Estimates, from a fitted model

For each compound: ML-estimated formation enthalpy [eV/atom]; ML-estimated thermal conductivity [W/(m K)]; ML-estimated Debye temperature θ_D [K]; ML-estimated volume per atom [Å³]; ML-estimated melting point [kelvin]
TiCrGe: -0.48, 7.3, 451, 14.7, 1731
Fe(PS2)2: -0.36, 3.5, 279, 19.9, 868
BrF4Rb: -1.7, 0.71, 165, 18.9, 443
SnF3: -2.5, 1.8, 222, 16.6, 695
GdO3Rh: -2.5, 4.8, 414, 11.6, 2019
RbBCl4: -1.6, 0.9, 151, 28, 438
Zr4Ta3: -0.04, 11, 167, 21, 1885
NaN: -0.09, 9, 387, 14.6, 727